Compound  Functional  Remark  Work of separation [J/m²]
R3c BiAlO3(11-20)/Pbam Ca2SnO4(101)  ML-r2SCAN+rVV10  this method failed a lab check  1.7
I4/mmm NbGa3(001)/P21/c La2Si2O7(011)  ML-r2SCAN+rVV10  this method failed a lab check  0.8
Fm-3m LiCl(100)/Pnma CaSnO3(010)  ML-r2SCAN+rVV10  this method failed a lab check  1.1
Pm-3m ZrIr3(100)/Pnna BiTaO4(010)  ML-r2SCAN+rVV10  this method failed a lab check  1.8
P63/mmc Nb2AlC(0001)/P63/mmc Ru(10-10)  ML-r2SCAN+rVV10  this method failed a lab check  5.9
I4/mcm Hf2Si(101) on I4/mmm K2HgO2(001)  ML-r2SCAN+rVV10  this method failed a lab check  2.7
P63/mmc Zr2N2S(0001)/Fd-3m Si(100)  ML-r2SCAN+rVV10  this method failed a lab check  1.5
Pnnm FeSe2(010) on Fd-3m Ge(100)  ML-r2SCAN+rVV10  this method failed a lab check  1.3
P-3m1 Sb2Te(0001)/I41md TaAs(001)  ML-r2SCAN+rVV10  this method failed a lab check  2.5
Pnnm Pd2B(010) on Fm-3m Pd(100), fit 4  ML-r2SCAN+rVV10  this method failed a lab check  3.3
Cmcm InVO4(010) on P63/mmc Tm(0001)  ML-r2SCAN+rVV10  this method failed a lab check  4.5
P4/mmm TiAl(101)/I4/mcm Ta2B(101), lattice match 2  ML-r2SCAN+rVV10  this method failed a lab check  4.1
I41/amd Sn(101)/P-3m1 SrMg2As2(10-11)  ML-r2SCAN+rVV10  this method failed a lab check  0.7
Pnnm NiSb2(110)/Fm-3m GeTe(100)  ML-r2SCAN+rVV10  this method failed a lab check  0.8
Pbcn W2C(101)/Pm-3m SrMg(100)  ML-r2SCAN+rVV10  this method failed a lab check  2.9
P63/mmc MoS2(0001)/C2/m CuAl(001), lattice match 3  ML-r2SCAN+rVV10  this method failed a lab check  0.9
Cmcm BaPd(010)/Fm-3m PtIn2(111)  ML-r2SCAN+rVV10  this method failed a lab check  1.3
R-3m Sb(0001)/P6422 TaSi2(0001)  ML-r2SCAN+rVV10  this method failed a lab check  1.3
P-3m1 La2O3(0001)/I41/amd ThCl4(101)  ML-r2SCAN+rVV10  this method failed a lab check  0.7
P6/mmm MgB2(0001) on Fm-3m NdSb(100), fit 2  ML-r2SCAN+rVV10  this method failed a lab check  2.1
Pm-3m CsAu(110)/Fm-3m ZrO2(111)  ML-r2SCAN+rVV10  this method failed a lab check  0.5
P63mc CdSe(0001)B/Pm-3n Nb3Au(110)  ML-r2SCAN+rVV10  this method failed a lab check  2.8
Pnma TiSi(110)/Fm-3m AcH2(111)  ML-r2SCAN+rVV10  this method failed a lab check  1.8
Imma SiB3(110) on I-42d AgAlS2(110)  ML-r2SCAN+rVV10  this method failed a lab check  1.7